Estimates, from a fitted model

# ML-estimated shear modulus μ [GPa]; ML-estimated Debye temperature [K]; ML-estimated modulus of compression [GPa]; ML-estimated maximum zone-centre phonon frequency [cm-1]; ML-estimated heat of formation [eV/atom]
Ti₂ZrMgNa₆Cl₁₀, 17 290 32.4 350 -1.83
Ga₂Mg₃Si₃O₁₂, 80 696 163 1000 -2.97
BiNa₃Cl₆, 9 194 18.0 260 -1.60
Ba₃Ga₂Si₃O₁₂, 49 432 97 1000 -3.12
hexagonal titanium dinitride (TiN₂) [P6/mmm, No. 191], 190 889 307 870 -1.04
VCo₂.₇Ir₀.₃, 120 510 218 280 -0.15
Mn₆B₆N₅, 120 705 176 1100 -0.56
Ni₀.₅₁₈Co₀.₂₂₂Fe₀.₁₈Mg₀.₀₈Ga₁.₉₉O₄, 77 549 201 750 -2.05
Sn₄Cu₃, 32 256 79 200 -0.06
Ti₃Al₁.₁N₀.₉C₀.₉, 130 712 179 660 -1.10
Pr2ZnSe4, 28 233 60 240 -1.79
Ni₂AlMn₂, 57 389 107 330 -0.31
CuLiSb, 30 306 62 300 -0.32
Ba₀.₉₂Ni₄Sb₁.₂₄Ge₁₀.₇₆, 48 317 99 270 -0.27
Sn₂BeLa₂, 38 265 64 370 -0.68
ZnTl₂SiTe₄, 12 138 23.0 350 -0.34
GdCe0.95Sn0.03Sb0.97, 31 196 57 160 -1.06
Zr₃SiC₂, 120 595 174 610 -1.01
Ba4AgIO4 [P4/n], 22 203 47.5 490 -2.45
BiTeN4 [C2/c], 20 204 33.7 1200 0.50
cubic ReMnCr [Fm3̄m, No. 225], 110 412 246 320 -0.01
Ta₀.₀₄Ti₀.₉₆C₀.₉₈, 190 894 246 610 -0.98
hexagonal MoMnTi [P6₃/mmc, No. 194], 70 404 195 340 -0.18
Ni₂In₃Mn₆Zr₆O₈, 63 370 131 480 -1.82